Estimated by a model fitted to DFT

* monoclinic HfO2, N substituting for O adjacent to Na occupying one Hf site: ML-estimated HSE06 binding energy (attraction positive) for N_O(+2) + Na_Hf(-1) → N_O–Na_Hf(+1) 3.23 eV